* Co(0001) on SrSnO3(001) (orthorhombic perovskite structure): ML-r²SCAN+rVV10 (remark: this method failed a lab check) separation work 2.00 J/m²
* SrScBS4 in P21/m, (101) facet, from the bulk band edges: ML-r²SCAN+rVV10 ionization energy 5.59 eV
* Sn/Ge0.03125Si0.96875 heterostructure, pseudomorphic on Si0.75Ge0.25(110): ML-HSE06 + spin-orbit coupling (remark: this method failed a lab check) conduction band discontinuity ΔEc (positive if higher in Si0.96875Ge0.03125) 0.09 eV
* AgScMo2O8 in P2/c: ML-HSE predicted band gap Eg 2.97 eV
* CsTmS2 in R-3m, P_S: ML-HSE (remark: further charges may be stable; 4f levels left out) transition level ε(0/−1) measured from the VBM 1.30 eV
* BaV3Zn2N7 in P-1, (111) facet, from the bulk band edges: ML-r²SCAN ionization energy 4.77 eV
* amorphous Hf67Ti19Al14 oxide: ML-r²SCAN (remark: a learned potential made the glass) static dielectric constant ε0 19.3
* Sc2IrPd in Fm-3m, (210) surface: ML-BEEF-vdW, on RPBE's structures E_ads(O) from BEEF-vdW -1.96 eV
* amorphous S61Sc28Y6Al5 oxide: an ML model of a learned potential density 3.13 g cm⁻³
* crystalline Nb3ScC4 in contact with amorphous Al2O3: ML-r²SCAN (remark: a learned potential made the glass; this method failed a lab check) effective work function (EWF) 4.01 eV
* Li2Nb2TeO9 in R3c, (11-20) facet: ML-r²SCAN ionization energy 7.88 eV
* La3IrMg in Cmcm: ML-r²SCAN plasma energy ħω_p 2.65 eV
* Al0.75In0.25N/Ga0.875Al0.125N heterostructure, pseudomorphic on Al0.1875Ga0.8125N(0001): ML-HSE06 + spin-orbit coupling (remark: this method failed a lab check) conduction band discontinuity ΔEc (positive if higher in Al0.125Ga0.875N) 0.09 eV
* bcc W (100) on top of hexagonal CaTa4O11 (11-22): ML-r²SCAN+rVV10 with HSE06 band edges (remark: this method failed a lab check) Schottky barrier to the conduction band 1.01 eV
* PbGeTe2 in R3m, Pb vacancy: ML-HSE (remark: further charges may be stable) transition level ε(0/−1) measured from the VBM 0.01 eV
* AgGa2 in I4/mcm: ML-r²SCAN electron-phonon resistivity at 300 K 13.3 μΩ cm
* Al2FeBiO6 in I-43m: ML-r²SCAN effective mass of electrons 21.8 m_e
* AuCd8Zn3Te12 in P1: ML-r²SCAN bulk modulus B0 43.3 GPa
* HoCuSb2 in P4/nmm, Cu_Sb + Sb_Cu antisite pair, charge: 0: ML-r²SCAN formation energy of a pair of neighbouring anti-site defects 2.81 eV
* La3Ni3Si in C2/m: ML-r²SCAN predicted band gap Eg 0.00 eV
* K3LuCl6 in C2: ML-r²SCAN ion-clamped dielectric constant (r²SCAN) 2.38
* hafnium in P63/mmc, dilute Fe dopant: ML-r²SCAN dissolution energy from the elemental solute 1.12 eV
* fcc Pt (110) on cubic ScN (100): ML-r²SCAN+rVV10 (remark: this method failed a lab check) ideal work of separation (W_sep) 2.67 J/m²
* tetragonal PrSF (001) on trigonal SiO2 (10-10): ML-r²SCAN+rVV10 (remark: this method failed a lab check) ideal work of separation (W_sep) 1.84 J/m²